Estimates, from a fitted model

For each compound: ML-estimated formation enthalpy [eV/atom]; ML-estimated Young modulus [gigapascals]
Ca$_{6}$Gd$_{4}$Ir$_{3}$Nb$_{3}$O$_{24}$, -2.9, 164
TiGe (P6/mmm, #191), -0.68, 206
Cr$_{2}$W, 0.05, 324
BaLi5, -0.01, 9.9
cesium tetrafluoroaurate, -1.9, 19.7
SbBrO, -1.1, 36.8
tantalum tetrabromide, -1.0, 24.5
LaHCl2, -2.2, 45.8
Rb$_{2}$LaAgBr$_{6}$, -1.9, 20.1
SrTb$_{3}$Nb$_{5}$O$_{14}$, -3.2, 215
H$_{2}$LiInCl$_{6}$, -1.3, 20.1
Rb4Cd3Os2Br18, -1.1, 15.9
TiIn$_{3}$, -0.18, 117
Ag$_{3}$Bi, 0.03, 55
CeBr$_{4}$O$_{12}$ (P4$_{2}$/n, #86), -0.53, 37.5
MgAs$_{2}$, -0.41, 52